Approximate values from a learned model.

compound, symmetry, theory, remark, estimated energy gap [eV]
BaY3InGeAu2Se10, C2/c, ML-G0W0 with spin-orbit coupling, -, 1.9
Hf2N2Te, I4/mmm, ML-HSE06, -, 0.8
Tl4As2Te3, P-3m1, ML-HSE06+D3, -, 0.0
ordered CdTe0.8Se0.2, Imm2, ML-HSE06, -, 1.4
Rb2Cu3MgF12, R-3m, ML-HSE06, -, 0.0
Ti6Se, Cmcm, ML-DD-r2SCANH with spin-orbit coupling, -, 1.0
Rb2Re3S6, C2/c, ML-HSE06, -, 2.2
ordered CrSeI0.5Cl0.5, Pmm2, ML-HSE06, -, 0.8
La2SnTe, Pmmn, ML-HSE06, -, 0.0
ZnAlAsS, Pca21, ML-HSE06, -, 2.8
C16H10Br2F4Cl6O2, P-1, ML-HSE06, -, 4.1
BiInTe3, Cmc21, an ML model of an optimally tuned hybrid with spin-orbit coupling, -, 0.7
Au2As3Xe2F19, P-1, ML-HSE06, -, 2.8
La4NdBe6B13O33, P-1, ML-HSE06, 4f levels left out, 7.1
(S12)(BO2), R-3m, ML-HSE06+D3, -, 2.0
CsNaPoCl6, P1, ML-HSE06, -, 4.3
ZrRuRhCu, Pmmm, ML-HSEsol, -, 0.0
Ho2Ag2Sn, P42/mnm, ML-HSE06, 4f levels left out, 0.0
Li2CeMnCl8, P2/m, ML-HSE06, -, 1.2
Dy3NTe3, P21/c, ML-HSE06, 4f levels left out, 1.8
GaTaO4 (gallium tantalate), C2/m, ML-DD-r2SCANH with spin-orbit coupling, -, 6.8
Ba4Cd2GeS7, P3m1, ML-DD-r2SCANH with spin-orbit coupling, -, 2.9
ZnTi4C2Te, P63mc, ML-HSE06, -, 0.0
C15H16BrNO5, P-1, ML-HSE06, -, 3.4